Formula	Space group	Method	Effective d33 along the optimum direction [pC/N]
Sc3BO6	Cmc21	ML-r2SCAN meta-GGA	4.5
La₂Al₂PdS₈ (lanthanum aluminum palladium sulfide)	Cmc2₁, #36	ML-r2SCAN meta-GGA	11.2
SrAlGa₂B₇As₁₀	F4̄3m, #216	ML-r²SCAN+rVV10 and r²SCAN	3.0
Ba₇Br₂F₁₂	P6̄, #174	ML-r2SCAN meta-GGA	4.5
LiIO3	R3c	ML-r2SCAN meta-GGA	54.5
Ca₃Si₂O₇	Cmc2₁, #36	ML-r2SCAN meta-GGA	2.9
BaSr₂Y₆O₁₂ (barium strontium yttrium oxide)	P6̄, #174	ML-r2SCAN meta-GGA	1.5
Ca2Si5N8	Pmn21	ML-r2SCAN meta-GGA	1.0
Cd₃O₂(SO₄)	Pmm2, #25	ML-r2SCAN meta-GGA	11.7
Zn₂Sn₂As₃P	C2, #5	ML-r²SCAN+rVV10 and r²SCAN	0.9
ZnGa₂Te₃S	I4̄, #82	ML-r²SCAN+rVV10 and r²SCAN	1.7
Sr₂MnSe₂F₂	P4̄m2, #115	ML-r²SCAN and HSE06	1.0